Surrogate-model predictions

We ran ML-estimated r2SCAN+rVV10 on a film of Mg(101̄0) on PtSi(101) and found that its W_sep is 2.6 J m-2.
When P63/mmc WB2(0001) on R-3m Ti5Al2C3(0001) is calculated with ML-estimated r2SCAN+rVV10, the W_sep is 7 J m-2.